Estimated by a model fitted to DFT

* K(110) on a MgCO3(10−14) substrate: surrogate r2SCAN+rVV10 (remark: this method failed a lab check: a work of adhesion's change between two substrates) W_sep 0.5 J/m²
* NbIr3(111) on a Ti2GaN(0001) substrate: surrogate r2SCAN+rVV10 W_sep 5.8 J/m²
* tetragonal BaTiO3(110) on a Sc2Te3(001) substrate: surrogate r2SCAN+rVV10 W_sep 1.3 J/m²
* P63/mmc Ti2AlN(0001) on P-6m2 WC(11-20): surrogate r2SCAN+rVV10 W_sep 6.2 J/m²
* Fm-3m ScS(100) on Pm-3m Ba3SnO(100): surrogate r2SCAN+rVV10 W_sep 1.2 J/m²
* HgIn(01-12) on a TiAl3(101) substrate: surrogate r2SCAN+rVV10 W_sep 2.1 J/m²
* I4/mmm TiGa3(112) on Pm-3m LaMg(110): surrogate r2SCAN+rVV10 W_sep 2.2 J/m²
* tetragonal YSi2(103) on a RuAl2(111) substrate: surrogate r2SCAN+rVV10 (remark: this method failed a lab check: work of separation) W_sep 2.3 J/m²
* LiO(0001) on a BeO(0001)B substrate: surrogate r2SCAN+rVV10 W_sep 1.6 J/m²
* Pm-3m SrMg(100) on P63mc CdS(10-10): surrogate r2SCAN+rVV10 (remark: this method failed a lab check: work of separation) W_sep 1.7 J/m²
* NiAl(110) on a SrCaGe(001) substrate: surrogate r2SCAN+rVV10 (remark: this method failed a lab check: work of separation) W_sep 1.5 J/m²
* LaCd(110) on an In(110) substrate: surrogate r2SCAN+rVV10 W_sep 1.7 J/m²
* Mo3Si(110) on a Sr3GeO(100) substrate: surrogate r2SCAN+rVV10 (remark: this method failed a lab check: work of separation) W_sep 2.2 J/m²
* CoAl(110) on CoSi(001) (FeSi structure): surrogate r2SCAN+rVV10 (remark: this method has passed no lab check, and failed one on pairs that react) W_sep 3.6 J/m²
* Pna21 MgSiN2(120) on P63mc GaN(10-10): surrogate r2SCAN+rVV10 W_sep 4 J/m²
* YPt3(111) on a LiO(10-12) substrate: surrogate r2SCAN+rVV10 (remark: this method failed a lab check: work of separation) W_sep 2.6 J/m²